Estimates, from a fitted model

# ML-estimated average volume per atom [Å³]; ML-estimated formation enthalpy per atom [eV/atom]; ML-estimated point of fusion [kelvins]; ML-estimated θ_D [K]; ML-estimated maximum zone-centre phonon frequency [cm-1]
GdB2 is 12.44 -0.66 2300 559 640
NiY2MnO5 is 11.79 -2.9 2000 429 660
LiMgSiCo is 13.70 -0.31 1300 513 460
K0.23Cs0.77ScS2 is 25.4 -2.0 1700 297 360
S2Br2O3F4 (Fdd2) is 19.28 -1.3 210 139 1300
SrCa2CrSi2O10 is 12.95 -3.0 1600 491 1100
Rb2NaYI6 (P2_1/c) is 43.1 -1.7 870 119 180
Lu6Cu23 is 14.62 -0.21 1300 273 240